These calculated values have been blurred a little, so none is exact

monoclinic HfO2, Ca on Hf's site next to Ti on Hf's site by approximate HSE06 (remark: the host may rearrange around Ca_Hf–Ti_Hf(0)) → ε(0/-2) − E_V 1.16 eV
monoclinic ZrO2, substitutional Nb on the Zr sublattice by approximate HSE06 → transition level above valence band (0/-1) 4.58 eV
low quartz (SiO2), empty O lattice site paired with the H interstitial at nearest-neighbour distance by approximate HSE06 → energy of the +1/-1 transition above the valence band top 4.71 eV
rhombohedral LaAlO3, single F atom replacing O in the first coordination shell of N occupying one O site by approximate HSE06 (remark: the host may rearrange around F_O–N_O(+2)) → +2/+1 level, VBM-referenced 1.73 eV
wurtzite GaN (P63mc), complex of a C_N substitution and the N vacancy by approximate HSE06 → +2/0 ionization level above the VBM 0.82 eV
Hf0.5Zr0.5O2 in hafnia's polar orthorhombic form, with Hf and Zr in alternate (001) planes, interstitial O beside Ta replacing a Hf atom by approximate HSE06 → ε(-1/-2) above the valence band maximum 4.94 eV
C (Fd-3m), nearest-neighbour pair of As at a site normally held by C and a single As atom replacing C by approximate HSE06 (remark: As_C–As_C(0) has rearranged away from the named sites; the host may rearrange around As_C–As_C(0); As_C–As_C(0) may not be converged; As_C–As_C(-1) has rearranged away from the named sites; the host may rearrange around As_C–As_C(-1); As_C–As_C(-1) may not be converged) → 0/-1 level, VBM-referenced 4.27 eV
θ-Al2O3, Hf at an Al site paired with a Si_Al substitution by approximate HSE06 → transition level above valence band (0/-1) 5.54 eV
hexagonal La2O3, C on O's site by approximate HSE06 (remark: the host may rearrange around C_O(+2)) → transition level above valence band (+2/0) 3 eV
Si2N2O (Cmc21), complex of N at an O site and a H_i interstitial by approximate HSE06 → transition level for +1/0 relative to the VBM -0.2 eV
zinc-blende GaSb (F-43m), Si_Sb-V_Sb complex by approximate HSE06 (remark: Si_Sb–v_Sb can rearrange into a lower defect) → E(+2/0) − E_VBM 0.01 eV
cubic BN, V_B vacancy beside an oxygen atom occupying a nitrogen site by approximate HSE06 → transition level above valence band (0/-1) 2.45 eV